These calculated values have been blurred a little, so none is exact.

Turning to the 2D heterostructure SnS2/phosphorene (remark: unreliable, as it has next to no gap), the approximate r2SCAN+rVV10 with HSE06 band edges electron barrier from the bottom layer into the top layer amounts to -1.03 eV.
The energy to transfer the dopant from the GaAs interior to the interface obtained with approximate r2SCAN for Al- or Ga-site Cd at the AlAs-on-GaAs(001) interface (2D concentration of 1.56×10¹⁴ atoms per cm²) is about 0.0 eV.
When Fm-3m Mg2Sn(111) on P4/nmm SrHCl(001) is treated with approximate r2SCAN+rVV10 with HSE06 band edges, the electron barrier from the substrate into the film is -0.9 eV.
For the hole barrier from the first layer into the second layer of the Ga0.9375Al0.0625N/Ga0.25Al0.75N heterojunction grown on Al0.5625Ga0.4375N(0001) (remark: this method failed a lab check: barrier for holes), approximate HSE06+SOC yields about 0.53 eV.
The short answer is that the approximate r2SCAN grain boundary segregation energy per defect for the Σ11(113) boundary of molybdenum with C solute in interstice 2 is about -2.1 eV.
The value we adopt for the approximate HSE06 E(2+/+) - E_VBM of the Mg–vacancy complex (MgSc–VSc) in C-type Sc2O3 (remark: Mg_Sc–v_Sc(+2) can rearrange into a lower defect; the host may rearrange around Mg_Sc–v_Sc(+2); Mg_Sc–v_Sc(+1) can rearrange into a lower defect; the host may rearrange around Mg_Sc–v_Sc(+1)) is 0.40 eV.
